Surrogate-model predictions

Compound	Method	Remark	Interfacial work of separation [J m-2]
CuPd (110) deposited on Pd2Si (10−11)	surrogate r²SCAN+rVV10	this method has passed no lab check, and failed one on pairs that react	3.1